# A fitted model's guesses for real and hypothetical materials

Calculations on a (001) slab of Ag$_4$Te$_5$Se in Pmmn with ML-RPBE yield an adsorption energy of CH3 by RPBE of 1.1 eV.

Calculations on a (111) slab of Sr$_2$NiPt$_3$Ga$_4$ in P$\bar{4}$m2 with ML-RPBE yield an adsorption energy of H by RPBE of -0.3 eV.

With ML-r2SCAN, we obtain for the (10-11) surface of TaTiP in P3m1 an adsorption energy of Cl by r2SCAN of -2.8 eV.

With an ML model of the study of adsorption in HSE06+D4 (starting from r²SCAN's structures), we obtain for a (010) slab of TiNbTe$_4$ in P2/c an adsorption energy of HCOO by HSE06+D4 of -0.7 eV.